Crystal & Functional & Remark & Mass per unit volume [g/cc] \\
\hline
amorphous Hf87Co13 oxynitride with 13% N & ML-r²SCAN+rVV10 & a learned potential made the glass & 9.36 \\